Estimates, from a fitted model

For each compound: ML-estimated highest phonon frequency [meV]; ML-estimated Knoop hardness [GPa]
FePbF4 | 56.8, 1.79
LiAgC2N2 | 274, 1.51
GaSe3In | 35.2, 2.82
Fddd As2GeO5 | 113, 2.91
P2/c TiNiO4 | 96.4, 10.9
Mg2As1.8Ta0.2O7 | 125, 6.3
MgMn0.15Zn3.85Se5 | 36.8, 1.75
C2/m Al9Cu2HIr4O24 | 126, 15.6
MgFe2SO6 | 147, 5.1
TiErSb | 27.3, 4.12
IrNaK3O4 | 86.3, 3.09
DyIrO3 | 80.1, 12.5
Mg2As0.58P1.42O7 | 150, 7.0
Nb0.57Se0.43Te2 | 30.7, 2.06
KSi2Au | 64.6, 3.05
Zn0.41Fe0.59Cu2GeSe4 | 33.9, 2.76